Estimated by a model fitted to DFT

ML-predicted r2SCAN run on HfSiO4, W_i [+1], zircon-type finished: rate-limiting migration barrier = 1.33 eV
ML-predicted HSE06 run on zinc-blende GaSb (F-43m), Al at a Ga site next to Hf on the Ga site finished: charge-neutral pair binding energy = 0.01 eV
ML-estimated HSE06 run on 4H-SiC (P63mc), Bi_Si-Mg_Si pair (remark: shallow levels aren't counted) finished: 0/-1 level relative to the VBM = 0.75 eV
ML-predicted DFT-HSE06 run on silicon-I, interstitial nickel atom paired with an interstitial vanadium atom finished: binding energy (positive if they attract) (Fermi level at the conduction band's bottom) = 0.42 eV
surrogate HSE06 run on wurtzite AlN (P63mc), C on N's site next to Re on Al's site finished: binding energy associated with C_N(-1) + Re_Al(+1) → C_N–Re_Al(0) = 1.39 eV
estimated HSE06 run on monoclinic ZrO2, complex of C replacing an O atom and In replacing a Zr atom finished: pair binding energy for a Fermi level at the conduction band's bottom = -0.18 eV
ML-predicted r2SCAN run on ZnS (F-43m), interstitially diffusing Ag in charge state +2, zinc-blende finished: diffusion barrier = 0.39 eV
surrogate HSE06 run on monoclinic HfO2, Li interstitial adjacent to an interstitial F atom (remark: shallow levels aren't counted) finished: transition level for +1/0 relative to the VBM = 1.04 eV
surrogate HSE06 run on zinc-blende ZnTe, Cu on Zn's site next to interstitial Fe finished: binding energy (positive if they attract) (between neutral defects) = 1.15 eV
ML-estimated HSE06 run on CuAu-I ordered InGaAs2 (P-4m2), Zn_Ga substitutional defect adjacent to one Cu atom in place of a host Ga atom, an ordered alloy finished: binding energy of the neutral pair = 0.1 eV
ML-predicted HSE06 run on ZnSe (F-43m), P(Zn) diffusing via V(Zn) in the -1 charge state, zinc-blende finished: migration enthalpy = 2.17 eV
ML-predicted HSE06 run on zinc-blende GaAs, nearest-neighbour pair of a vacant As site and the As_Ga substitutional defect (remark: shallow levels aren't counted) finished: transition level above valence band (+1/0) = 0.9 eV
ML-r2SCAN run on GaN (P63mc), interstitially diffusing Mo [0], wurtzite finished: activation energy for migration = 1.95 eV
ML-HSE06 run on α-Al2O3, complex of the O monovacancy and a single Li interstitial at nearest-neighbour separation finished: E_B (neutral) = 2.6 eV
estimated HSE06 run on rutile SnO2, nickel atom at an interstitial site beside tantalum substituting for tin finished: binding energy of the complex formed via Ta_Sn(+1) + Ni_i(+2) → Ta_Sn–Ni_i(+3) = -0.68 eV
ML-estimated HSE06 run on B1 MgO, Cr atom at an interstitial site beside Li replacing a Mg atom (remark: shallow levels aren't counted) finished: +1/0 charge-state transition energy above the VBM = 3.68 eV
surrogate HSE06 run on diamond, Si substituting for C in the first coordination shell of Cl at a site normally held by C (remark: shallow levels aren't counted) finished: thermodynamic charge transition level (-1/-2) from the valence band = 4.98 eV
estimated HSE06 run on HfZrO4 (Pc), interstitial N beside substitutional Al on the Zr sublattice, an ordered alloy finished: binding energy associated with Al_Zr(-1) + N_i(+3) → Al_Zr–N_i(+2) = 2.18 eV
ML-HSE06 run on InGaZnO4 (P2/m), single O vacancy as a nearest neighbour of the Si_Zn substitutional defect, an ordered alloy finished: complex binding energy with E_F at the conduction band's bottom = -0.49 eV
estimated HSE06 run on α-quartz SiO2, Ge_Si-O_Si pair finished: defect-pair binding energy for Ge_Si(0) + O_Si(-2) → Ge_Si–O_Si(-2) = 0.65 eV
estimated HSE06 run on InP (F-43m), mobile interstitial Zr in the +2 charge state, zinc-blende finished: energy barrier for diffusion (excluding formation) = 1.59 eV
surrogate HSE06 run on bixbyite In2O3, Al on In's site next to Cd on In's site finished: binding energy (positive if they attract) (Fermi level at the host's own trapped hole's level) = 0.07 eV
estimated r2SCAN run on Y3Al5O12 (Ia-3d), Se migration by the vacancy mechanism, garnet, on O's site, paired with a vacancy of O, charge +2 finished: migration barrier = 2.56 eV
ML-estimated HSE06 run on cuprite Cu2O, Hf substituting for Cu next to a Sr_Cu substitution finished: binding energy for all-neutral constituents = 0.97 eV